Estimated by a model fitted to DFT

Formula & Theory & Remark & Work of separation [J/m²] \\
\hline
tetragonal FePt (100)/tetragonal ZnGeAs2 (110) & ML-estimated r²SCAN+rVV10 & this method failed a lab check: work of separation & 2.32 \\
rock-salt TbTe (100)/cubic ScSb (100) & ML-estimated r²SCAN+rVV10 & - & 1.14 \\
Ag (111) deposited on B-terminated aluminium diboride-structured MgB2 (0001) & ML-estimated r²SCAN+rVV10 & this method has passed no lab check, and failed one on pairs that react & 2.75 \\
TiAl(101) on SrMoO3(110) (cubic perovskite structure) & ML-estimated r²SCAN+rVV10 & this method has passed no lab check, and failed one on pairs that react & 2.78 \\
Pm-3m SrTl(110) on P4/nmm PbClF(001) & ML-estimated r²SCAN+rVV10 & this method failed a lab check: work of separation & 0.85 \\
I41/amd Sn(100) on R-3 Ba2BiSbO6(10-14) & ML-estimated r²SCAN+rVV10 & this method failed a lab check: work of separation & 0.84 \\
rhombohedral NaHoS2 (10-14)/cubic CsPbCl3 (100) & ML-estimated r²SCAN+rVV10 & - & 0.64 \\
fcc Au (111)/hexagonal YCu5 (0001) & ML-estimated r²SCAN+rVV10 & - & 3.35 \\
orthorhombic Ca2Si (001)/tetragonal BaWO4 (112) & ML-estimated r²SCAN+rVV10 & - & 1 \\
hexagonal Pt2Ge (10-11)/orthorhombic MgTi2O5 (001) & ML-estimated r²SCAN+rVV10 & this method failed a lab check: work of separation & 1.03 \\
Fm-3m NaI(110) on Pnma LaScO3(001) & ML-estimated r²SCAN+rVV10 & - & 0.5 \\
tetragonal MgSiAs2 (110)/cubic CaO (100) & ML-estimated r²SCAN+rVV10 & - & 0.54 \\
tetragonal TiSb2 (112)/hexagonal Cr2AlC (0001) & ML-estimated r²SCAN+rVV10 & - & 3.6 \\
Fm-3m NiO(100) on P4/nmm ThOS(001) & ML-estimated r²SCAN+rVV10 & - & 0.74 \\
R-3m PtTe(0001) on Pm-3m TbHg(111) & ML-estimated r²SCAN+rVV10 & - & 2.12 \\
L21 Co2FeAl (100)/orthorhombic BaZnF4 (010) & ML-estimated r²SCAN+rVV10 & this method failed a lab check: work of separation & 0.87 \\